ML-r2SCAN+U+rVV10 gives Ag2 Be2 Br12 Co1 Cs2 Rb2 (No. 11) a predicted electronic band gap of 2.35 eV. ML-r2SCAN predicts that LaHfCoCN4 (Pc) has a predicted electronic band gap of 0.57 eV.